Compound; Method; Remark; Work of separation [J/m²]
P63/mmc WS2(0001) on Fm-3m ZrO2(111); ML-r²SCAN+rVV10; this method failed a lab check; 0.37
F4̄3m AlP(110)/Pnma Sb₂S₃(100) interface; ML-r²SCAN+rVV10; this method failed a lab check; 0.49
R3̄ CaSnO₃(0001)/F4̄3m ZnS(110) interface; ML-r²SCAN+rVV10; this method failed a lab check; 0.39
Pnna BiTaO4(010) on Pm-3m Rb3AuO(110); ML-r²SCAN+rVV10; this method failed a lab check; 1.24
Pmmn Cu₃Ge(100)/Fm3̄m Rh₂P(111) interface; ML-r²SCAN+rVV10; this method failed a lab check; 2.57
I4/mmm Y₂BiO₂(101)/P4̄m2 Ga₂AsP(100) [zincblende (110)] interface; ML-r²SCAN+rVV10; this method failed a lab check; 0.95
Fm-3m HfO2(111) on I41/a BaMoO4(101), fit 2; ML-r²SCAN+rVV10; this method failed a lab check; 0.60
Cmc2₁ SrBi₂Ta₂O₉(110)/Fm3̄m CaO(100) interface; ML-r²SCAN+rVV10; this method failed a lab check; 0.96
C2/c PrNbO4(22-1) on R-3m RbYS2(0001); ML-r²SCAN+rVV10; this method failed a lab check; 0.24
R3̄c Zr₃O(0001)/Fd3̄m MgAl₂O₄(110) interface; ML-r²SCAN+rVV10; this method failed a lab check; 2.37
R-3m BaTiF6(10-10) on R-3c Ga2O3(01-12); ML-r²SCAN+rVV10; this method failed a lab check; 0.73
Im3̄m Nb(111)/Cmcm Pd₃Te₂(010) interface; ML-r²SCAN+rVV10; this method failed a lab check; 3.70
I4₁/amd Sn(110)/Cmmm Ta₅B₆(010) interface; ML-r²SCAN+rVV10; this method failed a lab check; 2.72
Pa3̄ SrN₂O₆(111)/P3̄m1 CaMg₂Sb₂(0001) interface; ML-r²SCAN+rVV10; this method failed a lab check; 0.50
Pm-3m BaZrO3(100) on Fm-3m TiN(100); ML-r²SCAN+rVV10; this method failed a lab check; 2.34
P63/mmc MoTe2(0001) on Fm-3m LaMg3(111); ML-r²SCAN+rVV10; this method failed a lab check; 0.99
P4/nmm SmSF(001)/Fd3̄m Ge(110) interface; ML-r²SCAN+rVV10; this method failed a lab check; 0.83
P6/mmm NdGa2(10-11) on Fm-3m Cu(111), fit 2; ML-r²SCAN+rVV10; this method failed a lab check; 2.52
Pm3̄m BaNbO₃(100)/R3c BiAlO₃(112̄0) interface; ML-r²SCAN+rVV10; this method failed a lab check; 2.22
Fm3̄m NaCl(100)/Fm3̄m Li₂S(110) interface, lattice match 3; ML-r²SCAN+rVV10; this method failed a lab check; 0.33
R3̄m GaGeTe(0001)/Fm3̄m BaF₂(110) interface, lattice match 2; ML-r²SCAN+rVV10; this method failed a lab check; 0.21
I4/mcm Ba₃TiS₅(001)/P6₃/mmc Mg(0001) interface; ML-r²SCAN+rVV10; this method failed a lab check; 0.71
F4̄3m SiGe(110)/Pca2₁ HfO₂(100) interface; ML-r²SCAN+rVV10; this method failed a lab check; 1.36
R3̄ ZnTiO₃(101̄4)/I4₁/amd TiO₂(112) interface; ML-r²SCAN+rVV10; this method failed a lab check; 1.72
P4/nmm ZrS(001) on I4/mmm Ba2SnO4(001); ML-r²SCAN+rVV10; this method failed a lab check; 0.45
P6₃/mmc V₂AlC(0001)/Fm3̄m HfO₂(111) interface; ML-r²SCAN+rVV10; this method failed a lab check; 2.24
P6̄m2 InSe(0001)/P3̄m1 BaMg₂P₂(101̄1) interface; ML-r²SCAN+rVV10; this method failed a lab check; 0.33
Fm3̄m LiI(100)/I4/mmm Ca₄As₂O(001) interface, lattice match 2; ML-r²SCAN+rVV10; this method failed a lab check; 0.54
R3̄c Al₆Ge₅(112̄0)/Pm3̄m LaB₆(111) interface; ML-r²SCAN+rVV10; this method failed a lab check; 1.46
Aem2 Ta₃S₂(010)/Pm3̄n Nb₃Ge(110) interface; ML-r²SCAN+rVV10; this method failed a lab check; 2.43
Fm3̄m Rh(111)/Fm3̄m ScS(100) interface; ML-r²SCAN+rVV10; this method failed a lab check; 2.85
C2/c SrAl4O7(110) on P4/mmm PdHg(101), fit 3; ML-r²SCAN+rVV10; this method failed a lab check; 1.21